To the reader: each result here is what a machine-learned model estimates the named functional would give, not a calculation or measurement. Some random noise has been added.

Method: estimated HSE06 hybrid DFT; property: binding energy (positive if they attract) (between neutral defects); structure: the B–Ba complex (B_Si–Ba_Ge) in zinc-blende SiGe (F-43m, an ordered alloy); value: 1.1 eV.
Within estimated HSE06 hybrid DFT, the total cluster binding energy for a cluster of two Te and one Se substituted next to a vacancy in diamond cubic elemental silicon (Fd3̄m) (remark: all defects neutral) comes to 8.55 eV.
The binding energy (positive if they attract) (between neutral defects) obtained with estimated HSE06 hybrid DFT for the complex formed by a Zr substitutional and a Na interstitial defect in diamond-cubic Ge (Fd-3m) is 0.7 eV.
Checked the estimated HSE06 hybrid DFT interstitial trapping energy for Cr at an interstitial site added to a complex of one vacancy and three Mg on adjoining lattice sites in silicon-I (remark: all defects neutral) and got 1.78 eV.
Applied to the Hf-N pair (HfSi–NSi) in diamond cubic elemental silicon (#227), estimated HSE06 hybrid DFT gives the pair binding energy (energy released on pairing) for neutral pair from neutral constituents as 1.9 eV.
Note that the estimated HSE06 hybrid DFT trap binding energy (last interstitial only, all species neutral, positive if trapped) for a single Be3V defect in diamond cubic Si (Fd-3m) with an extra B atom between lattice sites attached is about 2.8 eV.
With the estimated HSE06 hybrid DFT functional, the binding energy of the complex (positive if bound) for neutral defects for Ba_Si-Ru_i in zinc-blende Si0.5Ge0.5 (F-43m, modeled as an ordered alloy) works out to 2.1 eV.
The value we adopt for the estimated HSE06 hybrid DFT pair binding energy (positive if bound) for neutral defects of a Br–Pd defect pair (BrSi–PdGe) in zinc blende Si$_{0.5}$Ge$_{0.5}$ (No. 216, an ordered alloy) is 2.3 eV.
